Approximate values from a learned model for materials that may not exist

We ran ML-r²SCAN+U on the (1 0 0) iron orthoniobate surface (Pna21) and found that its surface energy is 1.00 J/m^2.
When NaTa0.25Sb0.75O3/LaAl0.75Y0.25O3 on LaScO3(001) is calculated with an ML model of a dielectric-dependent hybrid + SOC (remark: this method failed a lab check), the VBO (NaTa0.25Sb0.75O3 − LaAl0.75Y0.25O3) is -0.40 eV.
When ScPd (Pm-3m) is calculated with ML-DFT (r2SCAN), the compression modulus is 122 GPa.
We ran ML-r²SCAN+rVV10 on amorphous Si59B33Li8 oxide (remark: a learned potential made the glass) and found that its density (d) is 2.11 g/cm³.
When TlSb2PdPb7F26 (R-3) is calculated with ML-r²SCAN+rVV10, the ΔHf is -2.46 eV atom⁻¹.
We ran ML-BEEF-vdW, on RPBE's structures on the (0001) SnNbSe4 surface (P63/mmc) and found that its adsorption energy ΔE_O calculated with the BEEF-vdW functional is 1.95 eV.
When amorphous In56Sn44 oxide is calculated with ML-DFT (r2SCAN) (remark: a learned potential made the glass), the εs is 15.6.
We ran ML-r²SCAN+rVV10 on non-crystalline Si-Ca-O-N (cation ratio Si:Ca = 78:22, N/(N+O) = 0.73) (remark: a learned potential made the glass) and found that its elastic modulus (E) is 160 GPa.